ML-r²SCAN gives tetragonal Ca5NiPt2 intermetallic [I4/mcm, no. 140] a real permittivity ε′ at 633 nm of -5.
ML-r2SCAN+U gives orthorhombic manganese platinum oxide Mn2PtO6 [Pnnm, no. 58] a predicted E_gap with SO coupling of 0.5 eV.
ML-r2SCAN+rVV10 shifted to the HSE06 gap gives monoclinic C18K14Te [C2/c, no. 15] an absorption coefficient at 589 nm from direct transitions of 0 per μm.
ML-r2SCAN+rVV10 gives Ag(111) bonded to NaTaO3(001) an interface spacing of 2.3 Å.
ML-r2SCAN shifted to the HSE06 gap predicts that tetragonal Sm2Ge2O7 [P41212, no. 92] has a refractive index for 589 nm light polarised normal to the c axis of 1.9.
ML-r²SCAN gives monoclinic Mg8RhGa2 intermetallic [C2/m, no. 12] an Im ε_inter at ħω = 1.5 eV of 36.
ML-r2SCAN+rVV10 gives tetragonal Cs2TcAt5Br [I4mm, no. 107] an effective hole mass parallel to the ab plane of 1.1 m0.
ML-r²SCAN predicts that orthorhombic NbPt intermetallic [Pmmn, no. 59] has a F_vib(298 K) of -31 meV atom⁻¹.
ML-r2SCAN+rVV10 gives monoclinic Ni6Sn13Sb8Se14 [Pm, no. 6] a magnetic polarization J of 0.01 T.
ML-r2SCAN+rVV10 predicts that orthorhombic Sm2NCl2F [Ibam, no. 72] has a mdh* of 5 m0.
ML-r²SCAN gives tetragonal Sc3Zn5 intermetallic [I4/mmm, no. 139] a luminous transmittance of a 10 nm thick film of 26 %.
ML-r²SCAN gives orthorhombic Ca6Ni2Pd intermetallic [Pmmm, no. 47] a real permittivity ε′ at 633 nm of -6.